Estimated by a model fitted to DFT

Compound, Method, Remark, W_sep [J/m^2]
Co2Si(100) on KPrO2(10-14), ML-r2SCAN+rVV10, this method failed a lab check: work of separation, 1.53
TiAl3(001) on YGa2(10-11), ML-r2SCAN+rVV10, -, 2.61
ZrNi3(0001) on CaSb2O6(11-20), ML-r2SCAN+rVV10, this method failed a lab check: work of separation, 3.19
Ru(0001) on V3Sn(111), ML-r2SCAN+rVV10, -, 5.01
P63/mmc RhTe(10-11) on P63/mmc Sr(0001), ML-r2SCAN+rVV10, -, 2.15
Bi2Ru2O7(111) on Bi4Se3(0001), ML-r2SCAN+rVV10, -, 0.67
P3221 SiO2(01-11) on I-42d AgInSe2(110), ML-r2SCAN+rVV10, -, 0.87
WN(0001) on Ta5B6(010), ML-r2SCAN+rVV10, -, 6.78
Ag(111) on SrTe(100), ML-r2SCAN+rVV10, this method failed a lab check: work of separation, 0.75
Ta2C(10-10) on IrO2(110), ML-r2SCAN+rVV10, -, 5.81
Y5Si3(0001) on NbSi2(0001), ML-r2SCAN+rVV10, -, 2.75
V2AlC(0001) on Ir(111), ML-r2SCAN+rVV10, -, 6.62
Cmcm HfSi2(001) on C2/m TaSb2(20-1), ML-r2SCAN+rVV10, -, 1.84
P63/mmc Be(0001) on R-3m KErTe2(10-14), ML-r2SCAN+rVV10, this method failed a lab check: work of separation, 0.73
VB2(10-11) on SrP(10-10), ML-r2SCAN+rVV10, this method failed a lab check: work of separation, 2.08
P42/mnm Ti2N(110) on Pbcn W2C(101), ML-r2SCAN+rVV10, -, 6.43
P42/mnm MoO2(001) on P4/mmm MnGa(001), ML-r2SCAN+rVV10, -, 2.7
Pm-3m YPt3(100) on I-4 ZnIn2Se4(100), ML-r2SCAN+rVV10, this method failed a lab check: work of separation, 2.04
MgF2(110) on Te(10-10), ML-r2SCAN+rVV10, -, 0.22
Cr3C(010) on Ge2As2Te5(0001), ML-r2SCAN+rVV10, this method failed a lab check: work of separation, 2.63
La(111) on O-ended PdCoO2(0001) (delafossite structure), ML-r2SCAN+rVV10, "this method has passed no lab check, and failed one on pairs that react", 5.15
MoSe2(0001) on ScPdSb(110), ML-r2SCAN+rVV10, -, 0.57
P6/mmm FeSn(0001) on P63/mmc Os(10-10), ML-r2SCAN+rVV10, -, 5.04
ZnAl2O4(110) on BAs(110), ML-r2SCAN+rVV10, -, 1.71